About these data: all values are estimated by a machine-learned model of the named method and are neither calculated nor measured. Some random noise has been added.

In the ML-predicted HSE06 description of a single Cr interstitial immediately neighbouring a single Ag interstitial in germanium (remark: all defects neutral), the binding energy is 0.7 eV.
Based on ML-predicted HSE06, the incremental interstitial binding energy for an interstitial Ti atom trapped by a cluster of four C substituted next to a vacancy in germanium (remark: all defects neutral) is estimated at 5.5 eV.
The short answer is that the ML-predicted HSE06 pairwise binding energy for a complex of Re on the Si sublattice and Ca substituting for Ge at nearest-neighbour separation in SiGe, ordered as zinc blende (the real alloy is random) (remark: all defects neutral) is about 2.4 eV.
Q: What is the ML-predicted HSE06 binding energy (separated minus paired, all defects neutral) for one S atom in an interstitial position and the La_Si substitutional defect side by side in SiGe? A: about 1.71 eV.
